Rough figures, taken from calculations and perturbed at random

- monoclinic HfO2, O_i defect paired with Si at a site normally held by Hf at nearest-neighbour distance: approximate HSE06 (remark: some electrons of Si_Hf–O_i(-4) may be the host's own; Si_Hf–O_i(-4) may not be converged; some electrons of Si_Hf(-2) may be the host's own) association energy for Si_Hf(-2) + O_i(-2) → Si_Hf–O_i(-4) -0.02 eV
- diamond cubic Si, Se_Si-F_i pair: approximate HSE06 neutral-state association energy 1.87 eV
- wurtzite AlN, Y on the Al sublattice as a nearest neighbour of the Ge-on-Al substitution: approximate HSE06 (remark: the host may rearrange around Ge_Al–Y_Al(-2); some electrons of Ge_Al–Y_Al(-2) may be the host's own; a lower state of Ge_Al–Y_Al(-2) may be missing) binding energy (positive if they attract) (Fermi level at the conduction band's bottom) 0.32 eV
- zinc-blende ZnTe, 1NN complex of the Cl-on-Te substitution with an empty Zn lattice site: approximate HSE06 binding energy (positive if they attract) (between neutral defects) 3.12 eV
- monoclinic ZrO2, Nb on the Zr sublattice and Mg substituting for Zr on neighbouring sites: approximate HSE06 (remark: the host may rearrange around Mg_Zr–Nb_Zr(+1)) transition level above valence band (+1/-1) 1.39 eV
- low quartz (SiO2), extra K atom between lattice sites in the first coordination shell of B occupying one Si site: approximate HSE06 neutral-state association energy 7.13 eV
- zircon-type HfSiO4, La_Hf substitution next to a Si_Hf substitution: approximate HSE06 binding energy (positive if they attract) (between neutral defects) 0.78 eV
- zinc-blende GaAs, substitutional C on the As sublattice paired with a vacant Ga site: approximate HSE06 (remark: C_As–v_Ga can rearrange into a lower defect) ε(-1/-2) − E_V 0.96 eV
- rutile germanium dioxide, migration of the vanadium interstitial, charge state +2, unpaired electrons: 3: approximate r²SCAN migration barrier height along [0 0 1] 0.72 eV
- 2H-MoS2, C in place of one S atom next to a Nb atom occupying a Mo site: approximate HSE06 pair binding energy at total charge -1 0.05 eV
- bixbyite In2O3, Ga on In's site next to Mo on In's site: approximate HSE06 binding energy for all-neutral constituents 0.02 eV
- La2O3 in P-3m1, interstitial H diffusion, hexagonal, charge -1: approximate HSE06 activation energy for migration (within the (0 0 1) plane) 0.85 eV
- zinc-blende AlAs in F-43m, nearest-neighbour pair of H at an interstitial site and a single C atom replacing As: approximate HSE06 binding energy (positive if they attract) (C_As(-1) + H_i(-1) → C_As–H_i(-2)) -0.14 eV
- β-Si3N4, complex of the P_Si substitutional defect and O occupying one N site at nearest-neighbour separation: approximate HSE06 (remark: the host may rearrange around O_N(-1)) pair binding energy (O_N(-1) + P_Si(+1) → O_N–P_Si(0)) 2.96 eV
- WSe2, mobile interstitial Ag in the +1 charge state, bulk 2H: approximate r2SCAN activation energy for migration (within the (0 0 1) plane) 0.37 eV
- wurtzite GaN, Mg substituting for Ga paired with Sc substituting for Ga: approximate HSE06 transition level above valence band (0/-1) 0.2 eV
- Hf0.5Zr0.5O2 in hafnia's polar orthorhombic form, with Hf and Zr in alternate (001) planes, C_O-Y_Zr pair: approximate HSE06 fixed-charge binding energy (q = +1) 0.54 eV
- sinoite (Si2N2O), nearest-neighbour pair of the N vacancy and the Si monovacancy: approximate HSE06 (remark: v_N–v_Si can rearrange into a lower defect) transition level above valence band (+2/+1) 1.42 eV
- Ni in Fm-3m, interstitial O diffusion, fcc: approximate r2SCAN migration barrier (in all three dimensions) 0.75 eV
- 4H-SiC, P atom occupying a C site paired with substitutional P on the C sublattice: approximate HSE06 binding energy of the neutral pair -0.54 eV
- germanium, Sb on the Ge site paired with a Ge vacancy, q = -2, unpaired electrons: 1: approximate r2SCAN (remark: At the lowest form or the saddle a carrier is only weakly bound, and spreads over much of the supercell; The program warned of excitonic_instability at the lowest form or on the highest hop, so an electronic state may not be the lowest) migration enthalpy (in all three dimensions) 1.24 eV
- θ-Al2O3 in C2/m, Si_Al-V_Al pair: approximate HSE06 (remark: the host may rearrange around Si_Al–v_Al(0)) binding energy of the 0 complex 0.68 eV
- Cu2O, Ag(i) in charge state +1, cuprite: approximate r2SCAN (remark: The lowest form's or the saddle's largest moves, in the smaller cell and then in HSE06, add up to over 0.8 Å, so HSE06's value is less sure) migration barrier (in all three dimensions) 0.06 eV
- Sc2O3 in Ia-3, Ca_int in the +2 charge state, bixbyite: approximate r2SCAN rate-limiting migration barrier (in all three dimensions) 2.36 eV